ML-DFT-r2SCAN gives La8PtBi2 (C2/m) a reflectivity (633 nm) of 57.0 %.
ML-r2SCAN+rVV10 gives SrIn3Bi2 (C2/m) a reflectivity (633 nm) of 62.0 %.
ML-DFT-r2SCAN gives Ba2Pt3AgSn4 (P-4m2) a reflectivity (633 nm) of 62.3 %.
ML-DFT-r2SCAN predicts that Hf2TiAlN (P4/mmm) has a reflectivity (633 nm) of 46.4 %.
ML-r2SCAN+rVV10 predicts that Sc2Co4SnBi12Pt3 (P-3m1) has a reflectivity (633 nm) of 59.1 %.
ML-DFT-r2SCAN predicts that Mn3Ga3Ni4Pd5 (P4/mmm) has a reflectivity (633 nm) of 56.9 %.
ML-DFT-r2SCAN predicts that Zr2Zn2In (Cmmm) has a reflectivity (633 nm) of 51.9 %.
ML-DFT-r2SCAN gives Pt7ZnSi2 (I4/mmm) a reflectivity (633 nm) of 62.2 %.
ML-DFT-r2SCAN predicts that Ca2InPPd4 (P63/mmc) has a reflectivity (633 nm) of 49.6 %.
ML-DFT-r2SCAN gives HoHf3C2Sb2 (P3m1) a reflectivity (633 nm) of 55.3 %.
ML-DFT-r2SCAN predicts that BaCaMg2Si2 (P-3m1) has a reflectivity (633 nm) of 47.1 %.
ML-DFT-r2SCAN gives Bi2PdSn2 (I41/amd) a reflectivity (633 nm) of 71.1 %.